Crystal; Space group; Theory; Phonon free energy Fph(1000 K) [meV atom⁻¹]
Mn2In3; No. 213; ML-DFT (r2SCAN); -480
SrRh2; No. 15; ML-DFT (r2SCAN); -463
K4Rb2Ca6C9O27; I213; ML-DFT (r2SCAN); -197
CdAsN2; No. 146; ML-r²SCAN+rVV10; -261
CoOCl; No. 59; ML-r²SCAN+U+rVV10; -251
Li2MgGeSe4; No. 121; ML-r²SCAN+rVV10; -370
PdGaCrO6; No. 102; ML-DFT (r2SCAN); -164
Ag2GeSeS2; Cmc21; ML-DFT (r2SCAN); -464